Machine-learning estimates, not calculations

monoclinic HfO2 [P21/c], Y_Hf-V_Hf complex by ML-HSE06 (remark: shallow levels aren't counted) => (-1/-3) level measured from the valence band maximum 2.16 eV
ZrO2 [P42/nmc], substitutional Te on the O sublattice diffusing with a O vacancy in the 0 charge state, tetragonal by surrogate r2SCAN => energy barrier for diffusion (excluding formation) 3.22 eV
diamond cubic Si [Fd-3m], nearest-neighbor pair of an extra, interstitial N atom and Sc substituting for Si by ML-predicted HSE06 => pair binding energy for a Fermi level at mid-gap 1.33 eV
α-Al2O3 [R-3c], single N interstitial as a nearest neighbour of one Zr atom in place of a host Al atom by surrogate HSE06 (remark: shallow levels aren't counted) => ε(+2/+1) above the valence band maximum 2.15 eV
wurtzite GaN, Ca substituting for Ga paired with Mo at a site normally held by Ga at nearest-neighbour distance by ML-predicted HSE06 => binding energy (attraction positive) for Ca_Ga(-1) + Mo_Ga(+3) → Ca_Ga–Mo_Ga(+2) 1.53 eV
crystalline InGaZnO4, with Ga and Zn ordered in rows, In occupying one O site as a nearest neighbour of Nb occupying one In site by ML-estimated HSE06 => pair binding energy (In_O(+1) + Nb_In(+2) → In_O–Nb_In(+3)) -0.11 eV
wurtzite AlN [P63mc], Al_i defect and a single Si atom replacing Al on neighbouring sites by surrogate HSE06 (remark: shallow levels aren't counted) => 0/-2 level relative to the VBM 5.38 eV
MgO [Fm-3m], strontium replacing a magnesium atom next to a Be_i interstitial by ML-HSE06 => binding energy evaluated at the valence band's top -0.09 eV
Ga2O3, Au on interstitial sites [+3], β-phase by ML-predicted HSE06 => diffusion barrier 1.14 eV
3C-GaP, substitutional Cd on the Ga site directly beside the Ca-on-Ga substitution by surrogate HSE06 (remark: shallow levels aren't counted) => transition level below conduction band (0/-1) 2.13 eV
Hf0.5Zr0.5O2 in hafnia's polar orthorhombic form, with Hf and Zr in alternate (001) planes, La on Hf's site next to P on Zr's site by ML-predicted HSE06 (remark: shallow levels aren't counted) => -2/-4 thermodynamic level (from VBM) 5.07 eV
quartz-type GeO2, Cr_i interstitial beside beryllium in place of one germanium atom by ML-estimated HSE06 => charge-conserving binding energy for Be_Ge(-1) + Cr_i(+2) → Be_Ge–Cr_i(+1) 3.52 eV
cubic BAs, complex of sodium in place of one boron atom and a Na_i interstitial by estimated HSE06 (remark: shallow levels aren't counted) => ε(0/-1) above the valence band maximum 0.59 eV
4H-SiC [P63mc], Re substituting for Si next to the C vacancy by surrogate HSE06 (remark: shallow levels aren't counted) => ε(-1/-2) referenced to the valence band edge 2.81 eV
cubic Sc2O3 [Ia-3], interstitial Fe beside the O vacancy by estimated HSE06 => binding energy associated with v_O(0) + Fe_i(0) → v_O–Fe_i(0) 0.89 eV
beta-Si3N4, Sn on Si's site next to Te on N's site by surrogate HSE06 => binding energy associated with Sn_Si(0) + Te_N(+2) → Sn_Si–Te_N(+2) 0.29 eV
C [Fd-3m], Al_C-O_i pair by ML-HSE06 (remark: shallow levels aren't counted) => energy of the -1/-3 transition above the valence band top 4.68 eV
α-quartz SiO2, extra, interstitial N atom beside Fe replacing a Si atom by ML-HSE06 (remark: shallow levels aren't counted) => distance of the -1/-2 level below the conduction band 2.25 eV
CdTe [F-43m], W on the Cd site paired with a Cd vacancy, q = +2, zinc-blende by ML-predicted HSE06 => long-range migration barrier 1.88 eV
rock-salt TiN, Sn_N bound to a nearest-neighbour N vacancy by surrogate r2SCAN => migration enthalpy 4.18 eV
bixbyite In2O3, Nb replacing an In atom next to a S atom occupying an O site by ML-estimated HSE06 => binding energy of the complex formed via Nb_In(+2) + S_O(+6) → Nb_In–S_O(+8) -2.69 eV
hexagonal La2O3, Li on La's site next to S on O's site by estimated HSE06 (remark: shallow levels aren't counted) => CBM-referenced depth of ε(+6/+4) 4.43 eV
2H-MoS2 [P63/mmc], complex of Mg at a site normally held by Mo and Y on the Mo sublattice at nearest-neighbour separation by estimated HSE06 => charge-neutral pair binding energy 1.12 eV
wurtzite ZnO, B on Zn's site next to a vacancy of Zn by ML-HSE06 (remark: shallow levels aren't counted) => ε(0/-1) referenced to the valence band edge 0.8 eV
diamond-cubic Ge [Fd-3m], Au on Ge's site next to interstitial vanadium (V, which isn't a vacancy) by ML-estimated DFT-HSE06 => E$_{bind}$ (energy cost of separating the pair) for Au$_{\mathrm{Ge}}$′ + vanadium$_{\mathrm{i}}^{••}$ -> (Au$_{\mathrm{Ge}}$–vanadium$_{\mathrm{i}}$)$^{•}$ 1.27 eV
zinc-blende GaAs, nearest-neighbor pair of Ta on the Ga site and O substituting for As by surrogate HSE06 => binding energy, neutral complex from neutral partners 1.19 eV
zinc-blende SiGe, single F interstitial in the first coordination shell of interstitial Cu, an ordered alloy by estimated HSE06 => binding energy of the pair in charge state 0 0.6 eV
fluorite CeO2, Mo on Ce's site next to interstitial Na by ML-predicted HSE06 (remark: shallow levels aren't counted) => transition level for +2/+1 relative to the VBM 2.7 eV
anatase TiO2, F in place of one O atom paired with a Mg atom occupying a Ti site by surrogate HSE06 => neutral binding energy 2.68 eV
ZrSiO$_{4}$ [No. 141], vanadium in an interstitial position next to a Mg dopant on a Zr site by estimated HSE06 => binding energy (positive if they attract) (between neutral defects) 9.14 eV
sphalerite (ZnS), Al on Zn's site next to Sn on Zn's site by surrogate HSE06 => binding energy for Al_Zn(+1) + Sn_Zn(-2) → Al_Zn–Sn_Zn(-1) 1 eV
cuprite Cu2O, first-neighbour pair formed by La at a site normally held by Cu and Sr on the Cu sublattice by ML-estimated HSE06 => charge-conserving binding energy for La_Cu(0) + Sr_Cu(+1) → La_Cu–Sr_Cu(+1) 0.44 eV